| crystal | symmetry | system | method | remark | result |
|---|---|---|---|---|---|
| K₆NBr₃ | Ibca | vacant Br site | ML-DD-RSH-CAM | further charges may be stable | transition level above valence band (+1/0) 1.99 eV |
| intermetallic TiVCu | P4/nmm | (210) slab | ML-r2SCAN meta-GGA | - | work function 3.93 eV |